Crystal	Symmetry	Theory	Largest effective e31 of a substrate-clamped film [C/m²]
Mn2(PH4)Cl	Pna21	ML-r²SCAN+U and HSE06	0.195
AgSr3Be3(BO3)3F4	R3m	ML-r²SCAN	0.71